These calculated values have been blurred a little, so none is exact.

The approximate HSE06 functional places the binding energy of the complex for neutral defects (positive = bound) for the Mg-La pair (Mg_Zr–La_Zr) in monoclinic ZrO2 (remark: the host may rearrange around La_Zr–Mg_Zr(0)) at about 0.9 eV.
The binding energy of the complex for neutral defects (positive = bound) that approximate HSE06 assigns to the Ta-N pair (Ta_Zr–N_O) in m-ZrO2 is 4.16 eV.
Property: binding energy of the complex for neutral defects (positive = bound); system: F on O's site next to Hf on La's site in hexagonal La2O3 (P-3m1) (remark: a level of F_O(0) may be missing; a level of Hf_La(0) may be missing); approximate HSE06 value: 0.8 eV.
The entry for the S-C pair (S_N–C_N) in AlN records the approximate HSE06 binding energy of the complex for neutral defects (positive = bound) as 4.14 eV.
Approximate HSE06 | the vacancy-O pair (V_Mo–O_S) in 2H-MoS2 | binding energy of the complex for neutral defects (positive = bound) | about 0.2 eV
The approximate HSE06 value of the binding energy of the complex for neutral defects (positive = bound) for the Ti-O pair (Ti_Mo–O_S) in molybdenite (MoS2) (P63/mmc, #194) is 0.5 eV.
Applied to the P-B pair (P_Ge–B_Ge) in Ge, approximate HSE06 gives the binding energy of the complex for neutral defects (positive = bound) as about 0.4 eV.
Based on approximate HSE06, the binding energy of the complex for neutral defects (positive = bound) for the O-Be pair (O_As–Be_Al) in AlAs is estimated at 2.16 eV.
The approximate HSE06 value of the binding energy of the complex for neutral defects (positive = bound) for the Sn-N pair (Sn_Ga–N_O) in InGaZnO4 (P2/m, #10, an ordered alloy) is about 2.0 eV.
If approximate HSE06 is used for Ga on Ti's site next to Nb on Ti's site in rutile TiO2 (P42/mnm) (remark: sensitive to the host's soft mode), the resulting binding energy of the complex for neutral defects (positive = bound) is 2.44 eV.
According to approximate HSE06, the binding energy of the complex for neutral defects (positive = bound) for the Y-Si pair (Y_La–Si_La) in hexagonal La2O3 equals about 0.43 eV.
Approximate HSE06 binding energy of the complex for neutral defects (positive = bound) for the H-N pair (H_i–N_O) in C-type Sc2O3: about 4.54 eV.
Applied to Al on Zr's site next to Al on Zr's site in HfZrO4 (Pc, an ordered alloy) (remark: the host may rearrange around Al_Zr–Al_Zr(0)), approximate HSE06 gives the binding energy of the complex for neutral defects (positive = bound) as about 1.48 eV.
The binding energy of the complex for neutral defects (positive = bound) that approximate HSE06 assigns to the Zr-La pair (Zr_Hf–La_Hf) in ferroelectric orthorhombic HfO2 is 0.38 eV.
The predicted binding energy of the complex for neutral defects (positive = bound) for the C-S pair (C_i–S_C) in diamond (C) (remark: the host may rearrange around S_C–C_i(0)), using approximate HSE06, is about 6.09 eV.
The approximate HSE06 binding energy of the complex for neutral defects (positive = bound) for C on Ga's site next to Si on Ga's site in wurtzite GaN (P63mc) is 0.7 eV.
